formula; space group; system; theory; remark; result
Ca2B2AsPO10; No. 2; P self-interstitial (P_i), in the growth that favours it most; ML-r²SCAN with HSE06 band edges; further charges may be stable; formation energy for EF in the middle of the band gap 6.32 eV
SnAsS; No. 52; at 300 K; ML-r²SCAN+rVV10; -; κ_lat without phonon-isotope scattering 3.4 W/m·K
amorphous Hf56Fe44 oxynitride with 38% N; -; -; ML-r²SCAN+rVV10; a learned potential made the glass; mass density (ρ) 8.39 g cm⁻³
Sc2Si3Ge3N10; No. 85; N self-interstitial (N_i); ML-r²SCAN with HSE06 band edges; further charges may be stable; acceptor ionization energy (0/-1) 2.18 eV
a-Ga11Ge22Sb35Se32; -; -; ML-DFT (r2SCAN); a learned potential made the glass; low-frequency dielectric constant 26.9
TaNi2 on ZnS(001); -; -; ML-DFT (r2SCAN); -; specific interfacial energy 1.13 J/m²
Pt alloyed with I (T = 750 K); -; -; ML-DFT (r2SCAN); -; free energy change per solute atom on segregation from the bulk to grain boundaries -0.99 eV
Hg5Cu6Zn; Immm; -; ML-DFT (r2SCAN); -; ωp 7.65 eV
In0.0625Al0.9375Sb/In0.125Ga0.875Sb on ZnTe(110); -; -; ML-HSE06+SOC; this method failed a lab check; conduction-band edge of the second layer above that of the first layer -0.36 eV
PdSb2 contact on InP (001); -; -; ML-r²SCAN with HSE06 band edges; this method failed a lab check; electron Schottky barrier 0.55 eV
GaAs/Al0.25Ga0.75P on AlP(110); -; -; ML-HSE06+SOC; this method failed a lab check; valence-band edge of the first layer above that of the second layer 0.91 eV
a-Ge13Te48Se39; -; -; ML-r²SCAN+rVV10; a learned potential made the glass; energy of formation 0.01 eV atom⁻¹
Na4In4B12Sb9As3; No. 166; -; ML-hybrid DFT (HSE06); -; predicted bandgap 0.88 eV
Zn0.5Ga0.5O1.07N0.12 in contact with GaN; -; -; ML-r²SCAN with hybrid band edges; "a learned potential made the glass; this method failed a lab check"; conduction-band edge of the insulator above that of the semiconductor -0.09 eV
scandium oxysulphide; No. 194; at 300 K; ML-DFT (r2SCAN); -; κ_lat without phonon-isotope scattering 15.6 W/m·K
La3Pd/ZrO2 gate stack, with 2 interfacial O atoms per nm²; -; -; ML-DFT (r2SCAN); a learned potential made the glass; unrelaxed work of separation 4.24 J/m²
a-(SiO2)0.767(MgO)0.197(P2O5)0.036; -; -; ML-r²SCAN+rVV10; a learned potential made the glass; energy of formation -2.92 eV atom⁻¹
a-Ge45Si18Te13S24; -; -; ML-r²SCAN+rVV10; a learned potential made the glass; energy of formation -0.06 eV atom⁻¹
Ga5Bi3; No. 140; (301) facet; ML-r²SCAN+rVV10; -; E_surf 0.46 J/m²
alpha-zirconium diantimonide; -; (010) facet; ML-DFT (r2SCAN); -; work function φ 4.51 eV
SrSe4O4·3H2O; No. 2; -; ML-r²SCAN+rVV10; -; electron effective mass m* 2.06 m₀
cubic perovskite KMgH3 (110)/cubic ZnSe (100); -; -; ML-r²SCAN+rVV10; this method failed a lab check; interface separation energy 1.03 J/m²
amorphous SiO2/HfO2 with an oxide layer of 50% B and 50% Sn; -; -; ML-DFT (r2SCAN); "a learned potential made the glass; this method failed a lab check; the HfO2 is largely crystalline"; Vth shift -0.084 V
Ba8Fe3N8; No. 12; (31-2) facet; ML-DFT (r2SCAN); -; work function φ 2.12 eV
boron monophosphide; No. 216; temperature: 300; ML-r²SCAN+rVV10; -; directionally averaged lattice thermal conductivity κl at room temperature for a monoisotopic composition (Peierls–Boltzmann equation, r2SCAN) 323 W/m·K
NaFeBr2; No. 123; -; ML-r²SCAN+rVV10; -; mh* 2.38 m₀
Zr2NbB4H2; No. 191; -; ML-DFT (r2SCAN); -; predicted bandgap 0.00 eV
K2GeN2; No. 72; -; ML-hybrid DFT (HSE06); -; high-frequency dielectric constant 3.68
Fm-3m HfN(100) on Fd-3m Si(110); -; -; ML-r²SCAN+rVV10; this method failed a lab check; interface separation energy 2.28 J/m²
Sr4Nd7LuO16; No. 141; -; ML-DFT (r2SCAN); -; static dielectric constant κ 16.8
NaBaSr2BiSbAsTe2; P21/c; neutral Te vacancy, Te-rich; ML-r²SCAN+rVV10; -; defect formation energy 4.26 eV
C12H14N6O; Cc; -; ML-r²SCAN+rVV10; -; electron effective mass m* 6.9 m₀